Estimates, from a fitted model

# ML-estimated melting point [K]; ML-estimated Youngs modulus [GPa]; ML-estimated shear modulus [GPa]; ML-estimated polycrystalline bulk modulus [GPa]
Hf₂B: 2427, 245, 100, 158
I2O7: 465, 58, 24, 28.2
CrNa(AuS3)2: 894, 37.5, 15, 30.5
NdFeS₃: 1504, 94, 37, 79
C₈Cs₄F₄I₂S: 718, 14.2, 5.6, 13.2
SiTi₄: 1968, 191, 73, 124
HgYb₄S₇: 1659, 71, 27, 76
TmCo₀.₁₅I₂.₈₅: 1014, 22.9, 9, 16.2
TiCo₃S₅: 1394, 120, 46, 85
MgCu: 1020, 81, 32, 69
Zr₅B₆: 2608, 366, 160, 188
Ag₅O₈: 992, 101, 38, 93
Ti₂Si: 2399, 251, 100, 141
Nd0.19Ce0.81: 874, 36.1, 14, 23.2
MnNiSn (F-43m): 1267, 113, 44, 92
HoS₀.₉₉O₀.₀₁: 2554, 128, 52, 100
Cs₃Cu₂Cl₇: 683, 16.4, 6.1, 14.6
Pd₂Fe (I4/mcm): 1549, 164, 60, 180
Pt3Rh2: 1994, 271, 110, 272
GdTlXeF₆: 945, 44.0, 17, 47.2
LaNi: 1138, 38.9, 14, 53
H₂Se: 298, 11.1, 4.4, 7.9
Cd2YNbS6: 1342, 71, 27, 63
Sr₃Ga₂P₄: 1547, 79, 31, 53